ML estimates for materials that may not exist (not calculations)

When VRuIr2 (space group P-4m2) is calculated with ML-r²SCAN, the elastic constant C11 is 556 GPa.
When Pd₅Te₃ (space group P2, #3) is calculated with ML-r2SCAN+rVV10, the elastic constant C11 is 140 GPa.
When LaSi₂Ru₃ (space group P4/mmm, #123) is calculated with ML-r²SCAN, the elastic constant C11 is 320 GPa.
When Zn₃Ni (space group R3̄m, #166) is calculated with ML-r²SCAN, the elastic constant C11 is 208 GPa.
When Sr2Mn6Cr4Ni6Sn (space group P21/m) is calculated with ML-r²SCAN, the elastic constant C11 is 141 GPa.
We ran ML-r2SCAN+rVV10 on LiAlS₃O₆I₄ (space group Pnma, #62) and found that its elastic constant C11 is 31 GPa.
We ran ML-r2SCAN+U on LiMnGe₂O₆ (space group P2₁/c, #14) and found that its elastic constant C11 is 176 GPa.
When Mg₄Ag₅Bi (space group P4/mmm, #123) is calculated with ML-r²SCAN, the elastic constant C11 is 80 GPa.
When SrMg₁₁Ni (space group C2/m, #12) is calculated with ML-r²SCAN, the elastic constant C11 is 67 GPa.
When Co₉Zn₂Ge (space group P4/mmm, #123) is calculated with ML-r²SCAN, the elastic constant C11 is 232 GPa.
When V5Se8 (space group F-43m) is calculated with ML-r²SCAN, the elastic constant C11 is 102 GPa.
We ran ML-r²SCAN on Hf2TaSc (space group P4/mmm) and found that its elastic constant C11 is 153 GPa.